However they are worded, all statements below give machine-learned estimates of the named method's results, not calculations or measurements. Some random noise has been added.

The table lists the ML-predicted HSE06 binding energy (cost of moving the two defects far apart, all species neutral) for substitutional Fe on the Ge site next to the La-on-Ge substitution in SiGe, ordered as zinc blende (the real alloy is random) as about 1.38 eV.
When the Pb(111)/baddeleyite-type ZrO2(-111) interface after the addition of 3.0 Ti atoms per square nanometre (remark: not checked against measurements) is treated with ML-predicted r2SCAN, the relaxed interfacial work of separation is 0.8 J/m².
In the case of the nearest-neighbour pair of the V_Ge defect and Au on the Ge sublattice in SiGe (F-43m), the neutral-pair binding energy (positive when the pair is more stable than its separate neutral parts) from ML-predicted HSE06 is 1.31 eV.
With the ML-predicted HSE06 functional, the pair dissociation energy (energy needed to split the neutral pair into isolated neutral defects) for the first-neighbour pair formed by Pt at an interstitial site and Au at an interstitial site in zinc-blende ZnS works out to 2.3 eV.
ML-predicted r2SCAN puts the segregation energy (minimum dopant energy over interface sites minus its energy within the semiconductor) for an interstitial Ni atom at the junction of IrGa and Si(110) (remark: an idealized interface) at -1.8 eV.
The ML-predicted r2SCAN prediction for the segregation energy per dopant atom of an interface between ZrVSi (relaxed from COD 9008332) and Ge(110) containing N at a site normally held by Ge (remark: an idealized interface) is about -4.93 eV.
Next is the H_i defect located at the Ge(110)/Ni3Si boundary (remark: an idealized interface), where ML-predicted r2SCAN puts the bulk-to-interface transfer energy (dopant energy at the best interface site minus that in the semiconductor) at -1.2 eV.
Q: What is the ML-predicted HSE06 neutral-pair binding energy for SiGe, ordered as zinc blende (the real alloy is random) containing a single Nb atom replacing Ge and Ag occupying one Si site as nearest neighbours? A: about 1.7 eV.
